According to ML-r²SCAN+rVV10, glassy Se-As-Ge-S (33 at.% As, 6 at.% Ge and 6 at.% S, balance Se) (remark: a learned potential made the glass) has an average coordination number of 2.4.

According to ML-r²SCAN, BaCa₃Sr₂ in P4/mmm has a minimum plasma frequency of 2.29 eV.

At the ML-r²SCANh level, Ba₂₁HfMg₁₀O₃₃ in Pm3̄m shows a mean atomic volume of 17.5 A^3/atom.

At the ML-r²SCAN level, Sc₃Se₂Si in C2/m shows a total DOS at the Fermi energy calculated with SOC of 0.330 per eV per atom.

At the ML-r²SCAN level, Ag₄Al₃ in I4/mmm shows a D_calc of 7.39 g/cm3.

According to ML-r²SCAN+rVV10, glassy Ga-As-Ge-S (27 at.% As, 25 at.% Ge and 19 at.% S, balance Ga) (remark: a learned potential made the glass) has an average coordination number of 3.7.

At the ML-r²SCAN level, K3Ba2TaN18 in P1 shows a predicted minimum direct energy gap of 2.65 eV.

According to ML-r²SCAN, O₉Sb₃Sc in Cc has an E_g (r2SCAN, no SOC) of 2.20 eV.